formula, symmetry, case, method, remark, result
amorphous DySnO4 on monolayer WS2, -, -, ML-r²SCAN with hybrid band edges, a learned potential made the glass; this method failed a lab check; 4f levels left out, conduction-edge offset (DySnO4 relative to WS2) 0.31 eV
Ca3AlP3, P63/m, "P and Ca on each other's sites, charge: 0", ML-r²SCAN+rVV10, -, formation energy of a close antisite pair 5.01 eV
Mg6Te2SeSO2, R3m, -, ML-r2SCAN, -, electronic part of the relative permittivity at the r²SCAN level 5.00
PtTe/HfSe2 monolayer contact, -, -, ML-r²SCAN+rVV10, -, ideal work of separation (unrelaxed) 0.29 J/m2
YPd3/ZnO(0001) Schottky junction, -, -, ML-r²SCAN with HSE06 band edges, this method failed a lab check, n-type Schottky barrier height -0.46 eV
FeO, "P63mc, no. 186", "neutral Fe vacancy (V_Fe), Fe-rich limit", ML-r²SCAN+U, -, E_f 1.09 eV
AgNiO8S2, "P-1, no. 2", -, ML-r2SCAN, -, estimated bandgap energy 0.20 eV
F6Fr2NbO3V, "P-1, no. 2", -, ML-r2SCAN, -, low-frequency dielectric constant 8.5
Al32O47, "P1, no. 1", -, ML-r2SCAN, -, low-frequency dielectric constant 9.5
LaRh2 on Ge(111), -, -, ML-r²SCAN with HSE06 band edges, this method failed a lab check, n-type Schottky barrier height 0.52 eV
amorphous Ga88H12 at 2.291 g/cm³, -, -, ML-r2SCAN, a learned potential made the glass, ε(0) 20.1
amorphous Sb0.33Te0.08Se0.59, -, -, ML-HSE06, a learned potential made the glass, estimated bandgap without tail states 1.57 eV
AlBrTe, "Pnnm, no. 58", -, ML-r²SCAN+rVV10, without LO-TO splitting, highest Γ-point phonon frequency 429 cm^-1
Ge3Li4Mg4Pt4Sn, "P3m1, no. 156", (10-10) surface, ML-r²SCAN+rVV10, -, surface energy σ 1.16 J/m2
Hg2IK, "Cmcm, no. 63", -, ML-r²SCAN+rVV10, -, shear modulus G 7.0 GPa
amorphous Hf56Sr34Y10 oxide, -, -, ML-r²SCAN+rVV10, a learned potential made the glass, elastic modulus 98 GPa
La8IrPd5Pt10, R3m, "neutral Pt vacancy, Pt-rich", ML-r2SCAN, -, E_f 1.53 eV
AsCrSe4, "C2/m, no. 12", -, ML-r²SCAN+rVV10, -, shear modulus G 19.3 GPa
SrSi/GaP(001) Schottky junction, -, -, ML-r2SCAN, -, γ_int -0.34 J/m2
Ga35N36Sc, "P3m1, no. 156", "(11-20) surface, from the bulk band edges", ML-r2SCAN, -, valence band maximum below the vacuum level 5.87 eV
La2Rb3Se6Tl, "P-1, no. 2", -, ML-r²SCAN+rVV10, -, formation energy from the elements -1.60 eV/atom
TmMg(110) grown on Ca2Nb2O7(110), -, -, ML-r²SCAN+rVV10, this method failed a lab check, work of separation W_sep 1.97 J/m2
a-ZrO2–Rh3Tc interface, -, -, ML-r2SCAN, a learned potential made the glass, work of separation W_sep without relaxation 1.92 J/m2
AgSc5, "Cmmm, no. 65", -, ML-r2SCAN, -, formation energy from the elements -0.03 eV/atom
"a-ZrO2–RhTi interface, interfacial oxygen 4.5 nm⁻²", -, -, ML-r2SCAN, a learned potential made the glass; this method failed a lab check, effective metal work function 4.01 eV
amorphous Fe66B13W10Zr11, -, -, ML-r2SCAN, a learned potential made the glass; the modulus is about 15% above a fully relaxed glass's, elastic modulus 147 GPa
Au3CoMg2Ti15, "P-62m, no. 189", -, ML-r2SCAN, -, compression modulus 120 GPa
Lu3SbTe6, "C2/m, no. 12", -, ML-r²SCAN+rVV10, -, low-frequency dielectric constant 31.0
BiCuS2Zr, "Cmc21, no. 36", "neutral S vacancy (V_S), S-rich limit", ML-r2SCAN, -, E_f 3.15 eV
amorphous Ti45Y37Zn18 oxide, -, -, ML-r²SCAN+rVV10, a learned potential made the glass, mass density (ρ) 4.75 g/cc
Li15Ge4, I-43d, -, ML-r2SCAN, -, compression modulus 29.3 GPa
HfO4Pt, "I41/a, no. 88", -, "ML-HSE06 with spin-orbit coupling where it matters, over all directions", -, conduction-band effective mass 1.16 m0